Estimates, from a fitted model

Columns: ML-estimated Debye temperature [K]; ML-estimated rigidity modulus [GPa]
Al3Bi2S2: 192, 17.5
LaYIn20Ni3: 205, 25.2
Pb0.1Sn0.86Se0.14Te0.9: 189, 20.7
Zr2Fe0.65Ni0.35: 242, 27.2
Ti6Sn4.5Se0.5: 343, 62
Cu0.7V0.3C0.876: 428, 64
Nb0.83Mo0.17B2: 843, 219
Ta0.86La0.14As: 344, 86
I4mm YFeGe3: 313, 46.2
Zr3Au0.5Pt0.5: 262, 56
SrPd2As1.9Si0.1: 283, 36.4
Ba0.42Ni4Ge8.27Sb3.73: 321, 49.1
R-3m Ag4Se3: 157, 12.8
Mn3NiIr2O9: 427, 66
TbCoP3: 469, 83
FePTe: 490, 106
TaSn2Se2: 186, 23.7
Lu0.1Fe0.9Se0.963: 218, 22.8
P4_2/mnm Ti1.04Ni2Sn1.96: 320, 54
Mn2.15Ir4.99Ti0.01B2: 295, 108
Immm YFe6Bi6: 216, 36.3
NbSiS2: 384, 50
Rh15Ni2Se15: 284, 45.8
P2_13 OGe: 322, 24.5